Neural-network predictions for possibly hypothetical materials:

We ran ML-r2SCAN+rVV10 on orthorhombic MnSbSe2Cl (Pnma, No. 62) (at T = 300 K) and found that its heat-capacity-weighted anharmonic linewidth-to-frequency ratio in percent is 4.58.
We ran ML-r²SCAN on YPO4 (P21/c) (at 300 K) and found that its heat-capacity-weighted anharmonic linewidth-to-frequency ratio in percent is 1.85.
We ran ML-r2SCAN+U on Cr2MnO3F (P4/nmm) (at 300 K) and found that its heat-capacity-weighted anharmonic linewidth-to-frequency ratio in percent is 2.04.
When Ba5TeS4 (Immm) (at 300 K) is calculated with ML-r2SCAN+rVV10, the heat-capacity-weighted anharmonic linewidth-to-frequency ratio in percent is 2.25.
When monoclinic Cu2MgSnTeSe3 (Cm, No. 8) (at T = 300 K) is calculated with ML-r2SCAN+rVV10, the heat-capacity-weighted anharmonic linewidth-to-frequency ratio in percent is 2.39.
When orthorhombic Cs2CoTe2 (Ibam, No. 72) (at T = 300 K) is calculated with ML-r2SCAN+rVV10, the heat-capacity-weighted anharmonic linewidth-to-frequency ratio in percent is 3.09.
We ran ML-r²SCAN on monoclinic NiHfSi2O7 (C2, No. 5) (at T = 300 K) and found that its heat-capacity-weighted anharmonic linewidth-to-frequency ratio in percent is 2.30.
We ran ML-r2SCAN+rVV10 on cubic rubidium hexabromoplatinate (Rb2PtBr6) (Fm-3m, No. 225) (at T = 300 K) and found that its heat-capacity-weighted anharmonic linewidth-to-frequency ratio in percent is 5.80.